# Surrogate-model predictions for known or invented materials (not simulated directly)

| Formula | Symmetry | System | Method | IP [eV] |
|---|---|---|---|---|
| potassium bifluoride(210) slab | Pa3̄, #205 | - | ML-DFT (r2SCAN) | 7.83 |
| RaCN₂(100) slab | I4/mcm, #140 | - | ML-DFT (r2SCAN) | 4.01 |
| K₄Cu₂P₂S(010) slab | P1̄, #2 | - | ML-DFT (r2SCAN) | 1.99 |
| Mg₂SeS(101̄1) slab | R3m, #160 | - | ML-r2SCAN+rVV10 | 6.15 |
| Ag2SiTe2Po | Cmc21 | (100) surface | ML-r2SCAN+rVV10 | 4.90 |
| metaboric acid(010) slab | Cc, #9 | - | ML-DFT (r2SCAN) | 7.90 |
| Ga₄ZrCSe₆(110) slab | F4̄3m, #216 | - | ML-DFT (r2SCAN) | 5.86 |
| LiBiS₂(001) slab | C2/m, #12 | - | ML-r2SCAN+D4 | 4.95 |
| B2SnO5 | I-42d | (301) surface | ML-DFT (r2SCAN) | 7.59 |
| magnesium niobate(101̄) slab | C2/m, #12 | - | ML-DFT (r2SCAN) | 7.44 |
| CaMnF6 | Fm-3m | (211) surface | ML-r2SCAN+U | 8.70 |
| Be₂Cd₆Ge₃CN₈O₄(010) slab | C2, #5 | - | ML-r2SCAN+rVV10 | 5.12 |
| NiHfF₆(100) slab | Fm3̄m, #225 | - | ML-DFT (r2SCAN) | 8.48 |
| KGaSb₄(100) slab | Pnma, #62 | - | ML-DFT (r2SCAN) | 3.48 |
| AcHO(103) slab | P4/nmm, #129 | - | ML-DFT (r2SCAN) | 4.54 |
| AgBe3AlO5 | R3m | (11-20) surface | ML-DFT (r2SCAN) | 5.37 |
| ZnCd3SiGe3O12 | Cm | (010) surface | ML-r2SCAN+rVV10 | 6.85 |
| Cs₂NaAu₃F₁₂(213̄4) slab | R3̄, #148 | - | ML-DFT (r2SCAN) | 7.70 |
| Ag₄₈HgS₂₃(013) slab | Amm2, #38 | - | ML-DFT (r2SCAN) | 5.49 |
| WAl₂O₆(001) slab | P2₁2₁2, #18 | - | ML-r2SCAN+U+rVV10 | 8.03 |
| lanthanum vanadate(100) slab | Cmcm, #63 | - | ML-DFT (r2SCAN) | 7.10 |
| Zn₂ScSbN₄(111̄) slab | Pm, #6 | - | ML-r2SCAN+rVV10 | 4.95 |
| PbAc2O5 | Pnma | (210) surface | ML-DFT (r2SCAN) | 5.57 |
| sodium fluoride(0001) slab | P6₃/mmc, #194 | - | ML-DFT (r2SCAN) | 7.51 |
| SrAgScTe₃(010) slab | P2₁/m, #11 | - | ML-r2SCAN+rVV10 | 4.15 |
| Mg₃Al₈Si₃P₁₄(001) slab | Pm, #6 | - | ML-DFT (r2SCAN) | 5.42 |
| TlHgBr₂F(101̄) slab | P2₁/m, #11 | - | ML-r2SCAN+D4 | 6.51 |
| Ba3AsP | P21/c | (100) surface | ML-r2SCAN+rVV10 | 2.62 |
| bismuth sulfide(0001) slab | P3̄m1, #164 | - | ML-r2SCAN+rVV10 | 6.62 |
| delta-phase Y₄Zr₃O₁₂(0001) slab | - | - | ML-DFT (r2SCAN) | 6.44 |
| K₂LaPuS₄(111̄) slab | P2/m, #10 | - | ML-r2SCAN+rVV10 | 3.79 |
| BeGaAsTe(112̄0) slab | R3m, #160 | - | ML-DFT (r2SCAN) | 5.29 |